Estimates for ideal, clean interfaces

{"compound": "monoclinic As2Te3 (001) grown on monoclinic Ba2Bi2O5 (100)", "method": "ML-predicted r²SCAN+rVV10", "work of separation W_sep [J/m²]": 0.51}
{"compound": "TaN-terminated TaN (0001) (ε-TaN type)–NiAl (110) interface", "method": "ML-predicted r²SCAN+rVV10", "remark": "this method has passed no lab check, and failed one on pairs that react", "work of separation W_sep [J/m²]": 2.24}
{"compound": "monoclinic TaAs2 (10-1) grown on bcc Nb (110)", "method": "ML-predicted r²SCAN+rVV10", "work of separation W_sep [J/m²]": 3.04}
{"compound": "Cmcm CaPtO3(110) on R-3c LaAlO3(10-14)", "method": "ML-predicted r²SCAN+rVV10", "work of separation W_sep [J/m²]": 3.75}
{"compound": "pyrite-type PdAs2 (110) grown on cubic GaSb (110)", "method": "ML-predicted r²SCAN+rVV10", "remark": "this method failed a lab check: work of separation", "work of separation W_sep [J/m²]": 1.27}
{"compound": "Fm-3m YSe(100) on Pnma SrZrO3(010)", "method": "ML-predicted r²SCAN+rVV10", "remark": "this method failed a lab check: work of separation", "work of separation W_sep [J/m²]": 1.39}
{"compound": "hexagonal MoS2 (0001) grown on rutile CoF2 (101)", "method": "ML-predicted r²SCAN+rVV10", "work of separation W_sep [J/m²]": 0.34}
{"compound": "Fm-3m LiH(100) on Cmcm SnSe(010)", "method": "ML-predicted r²SCAN+rVV10", "work of separation W_sep [J/m²]": 0.35}
{"compound": "cubic TiIr3 (111) grown on C15 LuIr2 (111)", "method": "ML-predicted r²SCAN+rVV10", "work of separation W_sep [J/m²]": 4.98}
{"compound": "layered antiperovskite Na4OI2 (001) grown on trirutile ZnSb2O6 (100)", "method": "ML-predicted r²SCAN+rVV10", "work of separation W_sep [J/m²]": 0.62}
{"compound": "CsCl-type NdZn (110) grown on rhombohedral RbErO2 (10-14)", "method": "ML-predicted r²SCAN+rVV10", "remark": "this method failed a lab check: work of separation", "work of separation W_sep [J/m²]": 1.2}
{"compound": "Fd-3m Bi2Ir2O7(100) on Pna21 MgSiN2(010)", "method": "ML-predicted r²SCAN+rVV10", "remark": "this method failed a lab check: work of separation", "work of separation W_sep [J/m²]": 2.15}
{"compound": "P63/mmc Na3P(0001) on F-43m BN(110)", "method": "ML-predicted r²SCAN+rVV10", "work of separation W_sep [J/m²]": 0.69}
{"compound": "Pnma BaI2(100) on Fm-3m ZrO2(110)", "method": "ML-predicted r²SCAN+rVV10", "work of separation W_sep [J/m²]": 0.43}
{"compound": "Cmcm Pd3Te2(010) on Pmmn Ag3Sn(100)", "method": "ML-predicted r²SCAN+rVV10", "work of separation W_sep [J/m²]": 1.68}
{"compound": "fcc Al (100) grown on hexagonal Nb4AlC3 (0001)", "method": "ML-predicted r²SCAN+rVV10", "work of separation W_sep [J/m²]": 4.06}
{"compound": "CsCl-type LiTl (100) grown on orthorhombic HfSi (001)", "method": "ML-predicted r²SCAN+rVV10", "work of separation W_sep [J/m²]": 1.84}
{"compound": "monoclinic MgWO4 (110) grown on monoclinic ScTaO4 (110)", "method": "ML-predicted r²SCAN+rVV10", "work of separation W_sep [J/m²]": 1.72}
{"compound": "Fm-3m CaS(100) on I4/mmm Rb2CaH4(001)", "method": "ML-predicted r²SCAN+rVV10", "work of separation W_sep [J/m²]": 0.24}
{"compound": "Fm-3m Co2MnSi(211) on Fm-3m VH2(111)", "method": "ML-predicted r²SCAN+rVV10", "work of separation W_sep [J/m²]": 2.85}
{"compound": "tetragonal Nb5Te4 (100) grown on fcc Pt (100)", "method": "ML-predicted r²SCAN+rVV10", "work of separation W_sep [J/m²]": 2.43}
{"compound": "hexagonal Ru (0001) grown on orthorhombic Nb2B3 (111)", "method": "ML-predicted r²SCAN+rVV10", "work of separation W_sep [J/m²]": 4.49}
{"compound": "Pm-3m Ti3AlC(110) on Im-3m Fe(100)", "method": "ML-predicted r²SCAN+rVV10", "work of separation W_sep [J/m²]": 5.08}
{"compound": "Fm-3m LaSe(100) on Fm-3m Pd(100)", "method": "ML-predicted r²SCAN+rVV10", "work of separation W_sep [J/m²]": 3.05}